## BaRaSmNbO6 [P-1]
ML-r2SCAN shifted to the HSE06 gap results
remark: 4f levels left out
estimated onset above band gap: 0.251 eV

## strontium copper zinc arsenide Sr3Cu2Zn2As4 [P-3m1, No. 164]
ML-r2SCAN shifted to the HSE06 gap results
estimated onset above band gap: 0.649 eV

## Y2Sc2Ag4SeS7 [P-1]
ML-r2SCAN shifted to the HSE06 gap results
estimated onset above band gap: 0.463 eV

## MnGdTeO6 [C2/c, No. 15]
ML-r2SCAN+U shifted to the HSE06 gap results
estimated onset above band gap: 0.135 eV

## BaCa2MgSi2O8 [P-3m1]
ML-r2SCAN shifted to the HSE06 gap results
estimated onset above band gap: 0.292 eV

## ScHgIO6 [P-31c, No. 163]
ML-r2SCAN shifted to the HSE06 gap results
estimated onset above band gap: 0.690 eV

## potassium vanadium selenide K3VSe4 [P-4, No. 81]
ML-r2SCAN+rVV10 shifted to the HSE06 gap results
estimated onset above band gap: 0.081 eV

## gallium rhodium selenide GaRhSe3 [Pnma, No. 62]
ML-r2SCAN+rVV10 shifted to the HSE06 gap results
estimated onset above band gap: 0.193 eV

## potassium silver palladium iodide K2AgPdI5 [P4/mmm, No. 123]
ML-r2SCAN+rVV10 shifted to the HSE06 gap results
estimated onset above band gap: 0.904 eV

## YSbCu2O2Se2 [P4mm, No. 99]
ML-r2SCAN shifted to the HSE06 gap+SOC results
estimated onset above band gap: 0.119 eV

## Er2Ca3O5Cl2 [I4/mmm, No. 139]
ML-r2SCAN shifted to the HSE06 gap results
remark: 4f levels left out
estimated onset above band gap: 0.704 eV

## CaAcScO4 [I4mm]
ML-r2SCAN shifted to the HSE06 gap results
estimated onset above band gap: 0.569 eV

## sodium magnesium tantalum oxide Na3MgTaO5 [P-1, No. 2]
ML-r2SCAN+rVV10 shifted to the HSE06 gap results
estimated onset above band gap: 0.152 eV

## C6H9ClN2O6P2 [P-1, No. 2]
ML-r2SCAN+rVV10 shifted to the HSE06 gap results
estimated onset above band gap: 0.050 eV

## LiNS5 [Ibam, No. 72]
ML-r2SCAN shifted to the HSE06 gap results
estimated onset above band gap: 0.193 eV

## Sr2(SeO4)F2 [C2/c]
ML-r2SCAN shifted to the HSE06 gap results
estimated onset above band gap: 0.538 eV

## Zn7Sb2O12 [C2/c, No. 15]
ML-r2SCAN shifted to the HSE06 gap results
estimated onset above band gap: 0.623 eV

## ordered Ge0.5Si0.5Te2 [Cmc2_1, No. 36]
ML-r2SCAN+rVV10 shifted to the HSE06 gap results
estimated onset above band gap: 0.439 eV

## RbNaCeBr6 [P-31c]
ML-r2SCAN+rVV10 shifted to the HSE06 gap results
estimated onset above band gap: 0.069 eV

## Th4PaSe10 [I4/m]
ML-r2SCAN shifted to the HSE06 gap results
estimated onset above band gap: 0.182 eV

## calcium vanadium fluoride CaVF5 [P2_12_12_1, No. 19]
ML-r2SCAN+U shifted to the HSE06 gap results
estimated onset above band gap: 0.637 eV

## cobalt chromium selenide CoCr2Se4 [C2/m, No. 12]
ML-r2SCAN shifted to the HSE06 gap results
estimated onset above band gap: 0.198 eV

## rubidium cesium gallium bromide Rb3Cs2GaBr6 [C2/m, No. 12]
ML-r2SCAN+rVV10 shifted to the HSE06 gap results
estimated onset above band gap: 0.046 eV

## TiAcO2N [Imma, No. 74]
ML-r2SCAN shifted to the HSE06 gap results
estimated onset above band gap: 0.065 eV

## Ga5Cr2P3Se6 [P2_1/m, No. 11]
ML-r2SCAN shifted to the HSE06 gap results
estimated onset above band gap: 0.296 eV

## RbUNb2O8 [P-3m1, No. 164]
ML-r2SCAN+U shifted to the HSE06 gap results
estimated onset above band gap: 1.386 eV

## Zn2TeS [P-4m2]
ML-r2SCAN shifted to the HSE06 gap results
estimated onset above band gap: 0.186 eV

## TaHCl6 [P-1, No. 2]
ML-r2SCAN+rVV10 shifted to the HSE06 gap results
estimated onset above band gap: 0.134 eV

## rubidium technetium selenide Rb2Tc3Se6 [C2/c, No. 15]
ML-r2SCAN+rVV10 shifted to the HSE06 gap results
estimated onset above band gap: 0.146 eV

## Y3LaSe6 [R-3]
ML-r2SCAN+rVV10 shifted to the HSE06 gap results
estimated onset above band gap: 0.152 eV

## Co4CrV6KO21 [P3m1, No. 156]
ML-r2SCAN+U shifted to the HSE06 gap results
estimated onset above band gap: 0.079 eV

## Zr3WN6 [Cmc21]
ML-r2SCAN shifted to the HSE06 gap results
estimated onset above band gap: 0.328 eV